Rough figures, taken from calculations and perturbed at random.

At the approximate hybrid DFT (HSE06) level, the E_CBM - E(-3/-4) for a substitutional N impurity at the O site paired with a substitutional Ta impurity at the Hf site in orthorhombic hafnia (HfO2) (No. 29) (remark: some electrons of N_O–Ta_Hf(-3) may be the host's own; some electrons of N_O–Ta_Hf(-4) may be the host's own) is 0.80 eV.
In approximate HSE06 + SOC, the valence-band offset (In0.5Ga0.5As minus AlAs0.5625Sb0.4375) associated with the interface of In0.5Ga0.5As with AlAs0.5625Sb0.4375 on AlAs0.5625Sb0.4375(001) is -0.11 eV.
Property: 3D migration barrier; system: C diffusing interstitially in zinc-blende indium(III) phosphide (charge state +2); approximate hybrid DFT (HSE06) value: 1.05 eV.
The table lists the approximate DFT (r2SCAN) energy change on moving the impurity from the interior of GaAs to the interior of In0.5Ga0.5P for substitutional Cd on the Ga or In site at the In0.5Ga0.5P/GaAs(001) heterointerface (1.56×10¹⁴ cm⁻²) as about 0.1 eV.
The approximate HSE06 + SOC number for the valence-band offset (AlAs0.8125P0.1875 minus GaAs) of the interface of AlAs0.8125P0.1875 with GaAs on AlAs0.5625P0.4375(001) is -0.75 eV.
The approximate dielectric-dependent hybrid + SOC number for the valence-band offset (β-In0.25Ga1.75O3 minus β-Al1.25In0.5Ga0.25O3) of the interface of β-In0.25Ga1.75O3 with β-Al1.25In0.5Ga0.25O3 on β-Ga2O3(010) (remark: this method failed a lab check: barrier for holes) is about 0.0 eV.
If you need the metastable E_CBM - E(+6/+5) for a substitutional Al impurity at the In site paired with a substitutional C impurity at the O site in bixbyite indium(III) oxide (No. 206) (remark: Al_In–C_O(+6) may not be converged), approximate hybrid DFT (HSE06) gives 0.98 eV.
For the WSi2(110)/ML SnSe2 contact (remark: the sheet didn't stay whole), we find the approximate r2SCAN+rVV10 work per unit area to rigidly separate the interface to be 2.1 J m-2.
The short answer is that the approximate hybrid DFT (HSE06) impurity segregation energy (interface minus bulk Al0.25Ga0.75N) for substitutional Zn on the Al or Ga site at the Al0.25Ga0.75N/GaN(0001) heterointerface (2.85×10¹⁴ cm⁻²) is about -0.06 eV.
With approximate hybrid DFT (HSE06), the E_CBM - E(+1/0) for La on Ca's site next to O on F's site in CaF2 (Fm-3m) is about 6.68 eV.
